These calculated values have been blurred a little, so none is exact

Compound & Space group & System & Method & Remark & Result \\
\hline
4H-SiC & P63mc & Al on Si's site next to a vacancy of Si & approximate hybrid DFT (HSE06) & Al_Si–v_Si(-4) may not be converged; Al_Si–v_Si can rearrange into a lower defect & ε(3-/4-) − E_v 2.96 eV \\
α-alumina & R-3c & (Mg_Al + Mg_Al) complex & approximate hybrid DFT (HSE06) & the host may rearrange around Mg_Al–Mg_Al(+2) & ε(2+/+) − E_v 0.17 eV \\
m-hafnium oxide & - & (S_O + H_i) complex & approximate hybrid DFT (HSE06) & S_O–H_i(+7) is lower with its parts further apart; S_O–H_i(+7) may not be converged; S_O–H_i(+5) may not be converged; a level of S_O–H_i may be missing & ε(7+/5+) − E_v 1.13 eV \\